The following values are all machine-learning estimates of the named functional's results, rather than calculations or measurements. Some random noise has been added.

When P on the O site complexed with an interstitial Ti atom in cuprite cuprous oxide is treated with ML-estimated HSE06, the binding energy (positive if they attract) (between neutral defects) is 1.5 eV.
The short answer is that the ML-estimated HSE06 E$_{bind}$ (neutral pair from neutral constituents, energy released on pairing) for $\mathrm{F_{O}}$–$\mathrm{Mn_{i}}$ in rhombohedral AlLaO$_{3}$ is 0.56 eV.
The ML-estimated HSE06 result for the association energy (neutral pair from neutral constituents, > 0 is attractive) of the complex formed by the zinc interstitial and a niobium-for-silicon substitution in HfO4Si (No. 141) is 0.4 eV.
Going by ML-estimated HSE06, the binding energy (positive if they attract) (between neutral defects) for the complex formed by an aluminum interstitial and sulfur at an interstitial site (Alᵢ–Sᵢ) in 2H-aluminum nitride should be 3.7 eV.
The ML-estimated HSE06 value of the binding energy (energy released on pairing) for neutral defects for the complex formed by carbon replacing oxygen and hafnium replacing aluminum in alpha-Al$_{2}$O$_{3}$ is about 4.24 eV.
What does ML-estimated HSE06 give for the E_bind for neutral defects (positive means attraction) of S on O's site next to interstitial vanadium in anatase TiO2 (I41/amd)? 0.2 eV.
Method: ML-estimated HSE06; property: binding energy for neutral pair from neutral constituents (positive = bound); structure: interstitial Ni paired with Se on the O site in rutile SnO2 (P42/mnm); value: about 0.6 eV.
